Machine-learning estimates, not calculations

Calculations on the Pt (110)/ZrTe (10-10) interface with ML-predicted r²SCAN+rVV10 yield a work of separation of 2.32 J/m².
With ML-predicted r²SCAN+rVV10, we obtain for the V3B4 (110)/MoB (001) interface a work of separation of 4.98 J/m².
With ML-predicted r²SCAN+rVV10, we obtain for the LiO (10-12)/cubic GaN (110) interface a work of separation of 2.08 J/m².
With ML-predicted r²SCAN+rVV10, we obtain for Ni (111) bonded to rhombohedral MoB2-type MoB2 (01−12) (remark: this method has passed no lab check, and failed one on pairs that react) a work of separation of 3.88 J/m².
With ML-predicted r²SCAN+rVV10, we obtain for the PdHg (110)/Nb3Ge (111) interface a work of separation of 2.79 J/m².
With ML-predicted r²SCAN+rVV10, we obtain for F-43m BeS(110) on I4/mcm SrS2(112) a work of separation of 0.6 J/m².
Calculations on the In (101)/Cs (111) interface with ML-predicted r²SCAN+rVV10 yield a work of separation of 0.62 J/m².
With ML-predicted r²SCAN+rVV10, we obtain for Fm-3m LiI(100) on Fm-3m KCl(100) a work of separation of 0.34 J/m².
With ML-predicted r²SCAN+rVV10, we obtain for the NbIr3 (111)/Co2MnSi (110) interface a work of separation of 4.76 J/m².
Calculations on the Sb2S3 (101)/TmOI (001) interface with ML-predicted r²SCAN+rVV10 yield a work of separation of 0.19 J/m².
Calculations on P63/mmc Hf2S(10-12) on Pm-3m TbZn(111) with ML-predicted r²SCAN+rVV10 yield a work of separation of 2.94 J/m².
Calculations on the Co2FeAl (100)/PrOBr (001) interface with ML-predicted r²SCAN+rVV10 (remark: this method failed a lab check: work of separation) yield a work of separation of 0.84 J/m².
With ML-predicted r²SCAN+rVV10, we obtain for the ScPt3 (100)/Ba2SnO4 (001) interface (remark: this method failed a lab check: work of separation) a work of separation of 1.96 J/m².
With ML-predicted r²SCAN+rVV10, we obtain for the HfSe2 (0001)/LaN (100) interface a work of separation of 0.74 J/m².
With ML-predicted r²SCAN+rVV10, we obtain for Pm-3n Nb3Sn(110) on Pnma NiGe(101) a work of separation of 4.35 J/m².
Calculations on the TaSi2 (10-11)/RbHoSe2 (11-20) interface with ML-predicted r²SCAN+rVV10 (remark: this method failed a lab check: work of separation) yield a work of separation of 1.13 J/m².
With ML-predicted r²SCAN+rVV10, we obtain for the TiW (100) [bcc (100)]/Bi4Se3 (0001) interface a work of separation of 2.66 J/m².
With ML-predicted r²SCAN+rVV10, we obtain for the InGaO3 (0001)/CsAu (110) interface a work of separation of 0.73 J/m².
With ML-predicted r²SCAN+rVV10, we obtain for the TiAl (110)/SrHg (100) interface a work of separation of 2.11 J/m².
Calculations on Be (0001) bonded to molybdenum disilicide-type MoSi2 (001) with ML-predicted r²SCAN+rVV10 (remark: this method has passed no lab check, and failed one on pairs that react) yield a work of separation of 2.43 J/m².
With ML-predicted r²SCAN+rVV10, we obtain for the ScVO4 (101)/HfSiO4 (101) interface a work of separation of 3 J/m².
Calculations on P-62m Pd2Si(0001) on F-43m BAs(111)B with ML-predicted r²SCAN+rVV10 (remark: this method failed a lab check: work of separation) yield a work of separation of 2.4 J/m².
With ML-predicted r²SCAN+rVV10, we obtain for the WC (10-10)/BaCu2S2 (100) interface (remark: this method failed a lab check: work of separation) a work of separation of 1.98 J/m².
Calculations on the TiAl (110)/TiSb2 (110) interface with ML-predicted r²SCAN+rVV10 yield a work of separation of 2.14 J/m².
With ML-predicted r²SCAN+rVV10, we obtain for the Sb2Te (0001)/Cr (100) interface a work of separation of 1.82 J/m².
With ML-predicted r²SCAN+rVV10, we obtain for the ZrCl2 (0001)/RbTmO2 (0001) interface a work of separation of 0.17 J/m².
Calculations on the ZrIr3 (110)/AlP (100) interface with ML-predicted r²SCAN+rVV10 (remark: this method failed a lab check: work of separation) yield a work of separation of 4.02 J/m².
With ML-predicted r²SCAN+rVV10, we obtain for the Zn (10-10)/RuO2 (101) interface a work of separation of 1.57 J/m².
With ML-predicted r²SCAN+rVV10, we obtain for the CrO2 (110)/Mg3Sb2 (10-11) interface (remark: this method failed a lab check: work of separation) a work of separation of 1.24 J/m².
With ML-predicted r²SCAN+rVV10, we obtain for Ca (111) bonded to Ti-terminated 211 MAX-type Ti2SC (0001) (remark: this method has passed no lab check, and failed one on pairs that react) a work of separation of 2.06 J/m².
Calculations on the YZn (110)/Y2C3 (110) interface with ML-predicted r²SCAN+rVV10 yield a work of separation of 2.06 J/m².
With ML-predicted r²SCAN+rVV10, we obtain for P63/mmc La(0001) on Fm-3m NdTe(100) a work of separation of 1.35 J/m².